Estimates for ideal, clean interfaces

Im-3m Cs(111) on Cmce Ga(001) by surrogate r2SCAN+rVV10 => separation work 0.97 J/m^2
FePt (001) (P4/mmm) on a Ni (100) (Fm-3m) substrate by surrogate r2SCAN+rVV10 => separation work 4.39 J/m^2
YH2 (111) (Fm-3m) on a NdZn (110) (Pm-3m) substrate by surrogate r2SCAN+rVV10 => separation work 1.46 J/m^2
Ir (100) (Fm-3m) on a LaMg (110) (Pm-3m) substrate by surrogate r2SCAN+rVV10 => separation work 4.62 J/m^2
YZn (100) (Pm-3m) on a WO3 (001) (P4/nmm) substrate by surrogate r2SCAN+rVV10 (remark: this method failed a lab check: work of separation) => separation work 3.15 J/m^2
P42/mnm TiO2(100) on P-3m1 Tm2O2S(01-11) by surrogate r2SCAN+rVV10 => separation work 0.9 J/m^2
CoGa3 (100) (P4_2/mnm) on an AlInAs2 (100) (P-4m2) [zincblende (110)] substrate by surrogate r2SCAN+rVV10 (remark: this method failed a lab check: work of separation) => separation work 1.38 J/m^2
Fe (100) (Im-3m) on an YTaO4 (001) (P2/c) substrate by surrogate r2SCAN+rVV10 (remark: this method failed a lab check: work of separation) => separation work 1.46 J/m^2
P63/mmc Nb4AlC3(0001) on Pna21 BiInO3(100) by surrogate r2SCAN+rVV10 (remark: this method failed a lab check: work of separation) => separation work 3.3 J/m^2
LaCuO3 (11-20) (R-3c) on a Pb2ZrTiO6 (110) (I4mm) [perovskite (100)] substrate by surrogate r2SCAN+rVV10 (remark: this method failed a lab check: work of separation) => separation work 1.7 J/m^2
Cu3Al (100) (Pmmn) on a MgSb2O6 (101) (P4_2/mnm) substrate by surrogate r2SCAN+rVV10 (remark: this method failed a lab check: work of separation) => separation work 1.76 J/m^2
CoGe2 (201) (Cmce) on a Nb2AlC (0001) (P6_3/mmc) substrate by surrogate r2SCAN+rVV10 => separation work 4.56 J/m^2